Throughout this document, values are a machine-learned model's estimates of what the named functional would produce, not calculations or measurements. Some random noise has been added.

We report the ML-estimated r2SCAN+rVV10 impurity-modified work of separation for an interface holding N at 5.1 atoms per nm² between Zr(0001) and bixbyite-type Sc<sub>2</sub>O<sub>3</sub>(110) (remark: this method failed a lab check: a work of adhesion's change between two substrates) as 2.2 J/m².
Density functional theory with ML-estimated r2SCAN+rVV10 puts the impurity-modified work of separation for Mo(110) bonded to Hf-terminated orthorhombic perovskite-type SrHfO<sub>3</sub>(101) with H at a dose of 1.4e15 cm^-2 in between (remark: this method failed a lab check: a work of adhesion's change between two substrates) at 0.7 J/m².
Method: ML-estimated HSE06; property: association energy (positive if bound) for neutral defects; structure: a Ca_Si-Cr_i pair in Si; value: 2.3 eV.
Our ML-estimated r²SCAN estimate of the segregation energy (best interface site versus semiconductor bulk, negative values favour pile-up) for a single Au interstitial at the interface that Si(110) forms with YC<sub>2</sub> (relaxed from COD 1532420) (remark: an idealized interface) is -3.39 eV.
With exchange and correlation described by ML-estimated r²SCAN, the bulk-to-interface segregation energy for the Nb<sub>3</sub>Ge/SiGe(110) heterointerface hosting one Ru atom in an interstitial position (remark: an idealized interface) is -2.0 eV.
The ML-estimated r²SCAN film-substrate work of separation (including relaxation, with the impurity remaining on the surface where it is more stable) for the Ba(110)/CuAl2-type Ta<sub>2</sub>Si(112) boundary decorated with B at 7.6 atoms per nm² (remark: not checked against measurements) is 2.3 J/m².
Modelling the Br_P-Na_i complex in zinc blende GaP (#216) with ML-estimated HSE06, one finds that the E_b for neutral defects (> 0 is attractive) is 0.8 eV.
